These calculated values have been blurred a little, so none is exact

{"compound": "beta-trisilicon tetranitride", "space_group": "P63/m", "system": "pair made of an oxygen-for-nitrogen substitution and oxygen in an interstitial position", "method": "approximate HSE06", "transition level (1-/3-) above Ev [eV]": 5.55}
{"compound": "zinc-blende gallium monoarsenide", "space_group": "F-43m", "system": "pair made of an indium-for-gallium substitution and a magnesium-for-gallium substitution", "method": "approximate HSE06", "association energy (In_Ga^× + Mg_Ga′ → (In_Ga–Mg_Ga)′, positive if bound) [eV]": -0.16}
{"compound": "cubic columbium", "space_group": "Im-3m", "system": "niobium-vacancy-assisted migration of niobium-site tungsten, bcc", "method": "approximate r2SCAN", "barrier to long-range migration in three dimensions [eV]": 1.36}
{"compound": "SiO2", "space_group": "P3221", "system": "Fe migration by the interstitial mechanism, α-quartz, charge +1, unpaired electrons: 3", "method": "approximate r2SCAN", "[0 0 1] migration barrier [eV]": 0.26}
{"compound": "ferroelectric orthorhombic hafnium dioxide", "system": "pair made of a carbon-for-oxygen substitution and a magnesium-for-hafnium substitution", "method": "approximate HSE06", "remark": "the host may rearrange around C_O(+4)", "association energy (C_O^•••• + Mg_Hf′′ → (C_O–Mg_Hf)^••, positive if bound) [eV]": 2.88}
{"compound": "monoclinic hafnium zirconate", "space_group": "Pc", "system": "pair made of a carbon-for-oxygen substitution and a fluorine-for-oxygen substitution, atomically ordered alloy", "method": "approximate HSE06", "association energy (C_O′′ + F_O′ → (C_O–F_O)′′′, positive if bound) [eV]": 0.22}
{"compound": "α-Al2O3", "space_group": "R-3c", "system": "C on Al's site next to a vacancy of Al", "method": "approximate HSE06", "remark": "C_Al–v_Al(-5) may not be converged; the host may rearrange around C_Al–v_Al(-7); C_Al–v_Al(-7) may not be converged", "transition level (5-/7-) above Ev [eV]": 7.38}
{"compound": "hexagonal boron nitride", "space_group": "P63/mmc", "system": "interstitial aluminum diffusion, hexagonal, q = +3", "method": "approximate HSE06", "migration barrier in the (0 0 1) plane [eV]": 0.51}
{"compound": "4H-carborundum", "space_group": "P63mc", "system": "pair made of a scandium-for-silicon substitution and a silicon monovacancy", "method": "approximate HSE06", "remark": "Sc_Si–v_Si(-3) can rearrange into a lower defect; Sc_Si–v_Si can rearrange into a lower defect; v_Si can rearrange into a lower defect", "association energy (Sc_Si′ + V_Si′′ → (Sc_Si–V_Si)′′′, positive if bound) [eV]": -0.76}
{"compound": "beta-gallia", "system": "pair made of a calcium-for-gallium substitution and hydrogen in an interstitial position", "method": "approximate HSE06", "association energy (neutral defects, positive if bound) [eV]": 4.22}
{"compound": "cubic dicopper oxide", "space_group": "Pn-3m", "system": "pair made of a chlorine-for-oxygen substitution and hydrogen in an interstitial position", "method": "approximate HSE06", "association energy (Fermi level at the valence band maximum, positive if bound) [eV]": 0.02}
{"compound": "wurtzite aluminium nitride", "space_group": "P63mc", "system": "pair made of a silicon-for-aluminum substitution and a nitrogen monovacancy", "method": "approximate HSE06", "remark": "Si_Al–v_N(-4) may not be converged", "association energy (Si_Al′ + V_N′′ + e⁻ → (Si_Al–V_N)′′′′, positive if bound) [eV]": 2.49}
{"compound": "sinoite (disilicon dinitride oxide)", "system": "silicon monovacancy", "method": "approximate HSE06", "remark": "a lower state of v_Si(+1) may be missing; v_Si can rearrange into a lower defect", "donor level (1+/0) above Ev [eV]": 0.88}
{"compound": "cubic aluminium arsenide", "space_group": "F-43m", "system": "interstitial hydrogen diffusion, zinc-blende, q = -1", "method": "approximate r2SCAN", "barrier to long-range migration in three dimensions [eV]": 1.25}
{"compound": "monoclinic zirconium oxide", "space_group": "P21/c", "system": "pair made of a carbon-for-oxygen substitution and an oxygen monovacancy", "method": "approximate HSE06", "association energy (C_O′′ + V_O^•• → (C_O–V_O)^×, positive if bound) [eV]": 1.45}
{"compound": "cubic scandium(III) oxide", "space_group": "Ia-3", "system": "pair made of a silicon-for-scandium substitution and a zirconium-for-scandium substitution", "method": "approximate HSE06", "double acceptor level (1-/2-) below Ec [eV]": 0.22}
{"compound": "bixbyite indium sesquioxide", "space_group": "Ia-3", "system": "pair made of a nitrogen-for-oxygen substitution and a zirconium-for-indium substitution", "method": "approximate HSE06", "remark": "N_O–Zr_In(+3) has rearranged away from the named sites", "triple donor level (3+/2+) above Ev [eV]": 1.4}
{"compound": "zircon-type ZrSiO4", "system": "pair made of an aluminum-for-silicon substitution and an aluminum-for-silicon substitution", "method": "approximate HSE06", "remark": "the host may rearrange around Al_Si–Al_Si(+1)", "donor level (1+/0) below Ec [eV]": 5.63}
{"compound": "cubic calcium difluoride", "space_group": "Fm-3m", "system": "pair made of a lanthanum-for-calcium substitution and an yttrium-for-calcium substitution", "method": "approximate HSE06", "remark": "the host may rearrange around La_Ca–Y_Ca(0)", "donor level (1+/0) above Ev [eV]": 8.25}
{"compound": "hexagonal beryllium monoxide", "space_group": "P63mc", "system": "interstitial nitrogen diffusion, wurtzite, q = -1", "method": "approximate r2SCAN", "barrier to long-range migration in three dimensions [eV]": 1.6}
{"compound": "2H-tungsten(IV) sulfide", "system": "pair made of a chlorine-for-sulfur substitution and an oxygen-for-sulfur substitution", "method": "approximate HSE06", "remark": "at or just beyond a band edge in HSE06", "acceptor level (0/1-) below Ec [eV]": -0.04}
{"compound": "tetragonal tin(II) oxide", "space_group": "P4/nmm", "system": "interstitial aluminum diffusion, tetragonal, q = +3", "method": "approximate r2SCAN", "remark": "The lowest form's or the saddle's largest moves, in the smaller cell and then in HSE06, add up to over 0.8 Å, so HSE06's value is less sure", "migration barrier in the (0 0 1) plane [eV]": 1.93}
{"compound": "cubic germanium", "space_group": "Fd-3m", "system": "germanium-vacancy-assisted migration of germanium-site gallium, diamond-cubic, q = -2, unpaired electrons: 1", "method": "approximate r2SCAN", "remark": "The final single points moved r2SCAN's barrier by -0.14 eV, so it depends on the k-points, or on which electronic state a run finds; At the lowest form or the saddle a carrier is only weakly bound, and spreads over much of the supercell; The program warned of excitonic_instability at the lowest form or on the highest hop, so an electronic state may not be the lowest", "barrier to long-range migration in three dimensions [eV]": 0.4}
{"compound": "wurtzite gallium mononitride", "space_group": "P63mc", "system": "pair made of a phosphorus-for-nitrogen substitution and a scandium-for-gallium substitution", "method": "approximate HSE06", "association energy (Fermi level at the conduction band minimum, positive if bound) [eV]": -0.27}